Machine-learning estimates (not simulated directly):

TeSe (#1), Zr substituting for Se (ZrSe), in the growth limit that most favours this defect
functional: ML-r2SCAN+rVV10 with HSE06 band edges
remark: further charges may be stable
formation energy with Fermi level in mid gap: 2.8 eV

InAgSn₅TeSe₅ (#9), N substituting for Te (NTe), in the growth limit that most favours this defect
functional: ML-r2SCAN with HSE06 band edges
remark: further charges may be stable
formation energy with Fermi level in mid gap: 2.2 eV

Cu₂Al₂TeS₃ (#5), Al-on-Cu antisite defect (AlCu), in the growth limit that most favours this defect
functional: ML-r2SCAN with HSE06 band edges
remark: further charges may be stable
formation energy with Fermi level in mid gap: 1.7 eV

zirconium oxynitrate (ZrO(NO₃)₂) (#15), Zr vacancy (VZr), in the growth limit that most favours this defect
functional: ML-r2SCAN with HSE06 band edges
remark: further charges may be stable
formation energy with Fermi level in mid gap: 5.7 eV

Bi₄Lu₂S₉ (#165), Lu vacancy (VLu), in the growth limit that most favours this defect
functional: ML-r2SCAN+rVV10 with HSE06 band edges
remark: further charges may be stable
formation energy with Fermi level in mid gap: 0.2 eV

BaSnS₃ (#62), B interstitial defect (Bᵢ), in the growth limit that most favours this defect
functional: ML-r2SCAN+rVV10 with HSE06 band edges
remark: further charges may be stable
formation energy with Fermi level in mid gap: 1.0 eV

GaAl₂As₃ (#9), Si substituting for Al (SiAl), in the growth limit that most favours this defect
functional: ML-r2SCAN with HSE06 band edges
remark: further charges may be stable
formation energy with Fermi level in mid gap: 0.4 eV

cadmium silicon arsenide (CdSiAs₂) (#122), Li interstitial defect (Liᵢ)
functional: an ML model of the study of a defect (r2SCAN, against HSE06's band edges)
remark: further charges may be stable
defect's formation energy in mid-gap, under the growth that favours it: 0.8 eV